crystal	method	result
AlP₀.₈₁₂₅As₀.₁₈₇₅/Ge₀.₁₂₅Si₀.₈₇₅ heterostructure, (110) orientation, at the in-plane lattice constant of Sn	ML-HSE06+SOC	predicted band gap of AlAs₀.₁₈₇₅P₀.₈₁₂₅ 0.489 eV
Ga₀.₉₃₇₅In₀.₀₆₂₅As/In₀.₂₅Al₀.₄₃₇₅Ga₀.₃₁₂₅As heterostructure, (001) orientation, at the in-plane lattice constant of GaAs	ML-HSE06+SOC	predicted band gap of In₀.₀₆₂₅Ga₀.₉₃₇₅As 1.19 eV